Learned estimates of DFT results (not simulated directly)

| compound | theory | remark | work of separation [J/m²] |
|---|---|---|---|
| Al(111)/V₂O₅(001) stack | ML-r2SCAN+rVV10 | this method failed a lab check | 2.01 |
| Cr(110)/MoN(10−10) stack | ML-r2SCAN+rVV10 | this method failed a lab check | 3.72 |
| Ba(110) on Nb2O5(111) (B-type pentoxide structure) | ML-r2SCAN+rVV10 | this method failed a lab check | 2.08 |
| Os(0001)/Mo-terminated Mo₃Si(001) stack | ML-r2SCAN+rVV10 | this method failed a lab check | 4.64 |
| Y(0001)/N-terminated tungsten carbide-type TaN(10−12) stack | ML-r2SCAN+rVV10 | this method failed a lab check | 3.64 |
| Sr(001)/diamond-type C(111) stack | ML-r2SCAN+rVV10 | this method failed a lab check | 1.29 |
| Ir(001) on B-ended ReB2(0001) (rhenium diboride structure) | ML-r2SCAN+rVV10 | this method failed a lab check | 4.39 |
| Ba(110)/YOF(0001) stack | ML-r2SCAN+rVV10 | this method failed a lab check | 0.40 |
| CuPd(110)/NbSi₂(0001) stack | ML-r2SCAN+rVV10 | this method failed a lab check | 4.02 |
| Zn(0001)/C-terminated Ti₃AlC(111) stack | ML-r2SCAN+rVV10 | this method failed a lab check | 2.37 |
| Fe(110)/MoC(10−10) stack | ML-r2SCAN+rVV10 | this method failed a lab check | 5.27 |
| Zn(0001)/BaF₂(110) stack | ML-r2SCAN+rVV10 | this method failed a lab check | 0.40 |